Surrogate-model predictions

surrogate r2SCAN+rVV10 run on orthorhombic ZrSi(010)/cubic CoGa(110) junction finished: work of separation per unit area = 2.88 J/m2